Machine-learning estimates for materials that may not exist (not first-principles results):

TiN contact on Ge (111) by ML-DFT-r2SCAN => energy per unit interface area 1.80 J m⁻²
ZrW$_{2}$ contact on Si (110), with La segregation by ML-DFT-r2SCAN => energy per unit interface area -0.21 J m⁻²
ErGa3 on InP(110) by ML-DFT-r2SCAN => energy per unit interface area 0.14 J m⁻²
YZn$_{12}$ contact on 3C-SiC (001) by ML-DFT-r2SCAN => energy per unit interface area 1.97 J m⁻²
PdCoO$_{2}$ contact on AlP (110) by ML-DFT-r2SCAN => energy per unit interface area -3.22 J m⁻²
Au$_{3}$Zn contact on AlGaN$_{2}$ (0001) by ML-DFT-r2SCAN => energy per unit interface area 1.02 J m⁻²
TaPt$_{3}$ contact on In$_{2}$AsP (001) by ML-DFT-r2SCAN => energy per unit interface area 0.90 J m⁻²
LaSi$_{2}$ contact on AlGaAs$_{2}$ (110) by ML-DFT-r2SCAN => energy per unit interface area 0.01 J m⁻²
PdGa$_{5}$ contact on Si (001), with B segregation by ML-DFT-r2SCAN => energy per unit interface area 0.78 J m⁻²
TiZn$_{3}$ contact on InP (110) by ML-DFT-r2SCAN => energy per unit interface area 0.47 J m⁻²
HfOs contact on AlP (110) by ML-DFT-r2SCAN => energy per unit interface area 1.17 J m⁻²
NbB$_{2}$ contact on AlGaAs$_{2}$ (001) by ML-DFT-r2SCAN => energy per unit interface area 1.37 J m⁻²